A fitted model's guesses (not calculations)

fcc cobalt, dilute-limit Pt incorporation by ML-r²SCAN -> heat of solution from its element -0.1 eV
hafnium in P63/mmc, hexagonal, dilute-limit Co incorporation by ML-r²SCAN -> heat of solution from its element 1.1 eV